Read every value below as a machine-learned estimate of what the stated method would give, not as a calculation or measurement. Some random noise has been added.

Surrogate r2SCAN predicts the relaxed work of adhesion for the Ir(001)/B-type pentoxide-type Ta2O5(110) interface with a sheet density of 9.5e14 Mn atoms per cm² (remark: not checked against measurements) to be about 2.22 J/m².
As for Rh(001)/corundum-type Ga2O3(11-20) with 0.91 ML of B between film and substrate (remark: this method failed a lab check: a work of adhesion's change between two substrates), the relaxed work of adhesion with surrogate r2SCAN+rVV10 comes out at about 2.50 J/m2.
The surrogate r2SCAN value of the film-substrate work of separation (including relaxation, with the impurity remaining on the surface where it is more stable) for an overlayer of Au(111) on rutile-type SnO2(110) with 9.3e14 atoms/cm² of C at the buried interface (remark: not checked against measurements) is 0.1 J/m2.
If surrogate r2SCAN is used for the RuAl(110)/aluminium diboride-type YB2(10-11) interface after the addition of F at a dose of 6.3e14 cm^-2 (remark: not checked against measurements), the resulting interfacial work of separation (both surfaces relaxed, impurity retained by the one that binds it more strongly) is 0.82 J/m2.
